1. CaSnO3 in Pnma, interstitial Ga: ML-r2SCAN, against HSE06's band edges defect's deepest level, from the nearer band edge 0.77 eV
2. monoclinic Sr7W4O19 in C2/m, In_W: ML-r2SCAN, against HSE06's band edges defect's deepest level, from the nearer band edge 1.45 eV
3. AlP2 in P43212, interstitial Pd: ML-r2SCAN, against HSE06's band edges defect's deepest level, from the nearer band edge 0.68 eV
4. trigonal NiHf3S6 in P31m, Nb_Hf: ML-r2SCAN, against HSE06's band edges defect's deepest level, from the nearer band edge 0.365 eV
5. triclinic SrPb2NdGaTi3O12 in P1, Bi_Ti: ML-r2SCAN, against HSE06's band edges (remark: 4f levels left out) defect's deepest level, from the nearer band edge 1.18 eV
6. orthorhombic Sr3Ga2N4 in Pnna, H_i: ML-r2SCAN+rVV10, against HSE06's band edges defect's deepest level, from the nearer band edge 0.52 eV
7. cubic In2Ge2O7, Te_i: ML-r2SCAN, against HSE06's band edges defect's deepest level, from the nearer band edge 1.00 eV
8. tetragonal CdZnSi2P4 in I-4, Ga_Si: ML-r2SCAN, against HSE06's band edges defect's deepest level, from the nearer band edge 0.224 eV
9. tetragonal Ba4In2Te2Se5 in P4/mbm, Hg_In: ML-r2SCAN+rVV10, against HSE06's band edges defect's deepest level, from the nearer band edge 0.56 eV
10. Zn4Ta2O9 in P21, Ge on Zn's site: ML-r2SCAN, against HSE06's band edges defect's deepest level, from the nearer band edge 1.33 eV
11. monoclinic CrUO6 in C2/m, Cu_i: ML-r2SCAN, against HSE06's band edges defect's deepest level, from the nearer band edge 1.40 eV
12. Cd2GeAs4 in Pnma, interstitial H: ML-r2SCAN, against HSE06's band edges defect's deepest level, from the nearer band edge 0.183 eV